Machine-learning estimates, not calculations

ML-predicted r²SCAN+rVV10 run on P42/mnm MoO2(100) on P6/mmm YGa2(10-11) finished: interfacial work of separation = 1.69 J/m^2
ML-predicted r²SCAN+rVV10 run on Pnnm PtGe2(110) on R-3m PtCoO2(01-12) finished: interfacial work of separation = 1.62 J/m^2
ML-predicted r²SCAN+rVV10 run on Pnma NiSi(001) on I4/mmm VNi3(112) finished: interfacial work of separation = 4.17 J/m^2
ML-predicted r²SCAN+rVV10 run on Pm-3m TmTl(111) on I4/mmm ZrH2(101) finished: interfacial work of separation = 1.8 J/m^2
ML-predicted r²SCAN+rVV10 run on P63/mmc Ti(0001) on Pnma YF3(101) (remark: this method failed a lab check: work of separation) finished: interfacial work of separation = 1.05 J/m^2
ML-predicted r²SCAN+rVV10 run on cubic FeNi3(100) with a hexagonal ZrB2(10-11) overlayer finished: interfacial work of separation = 4.23 J/m^2
ML-predicted r²SCAN+rVV10 run on cubic LaH2(110) with a hexagonal Be(0001) overlayer finished: interfacial work of separation = 1.74 J/m^2
ML-predicted r²SCAN+rVV10 run on Pm-3m FeRh(111) on P63/mmc ScTe(10-13) finished: interfacial work of separation = 2.92 J/m^2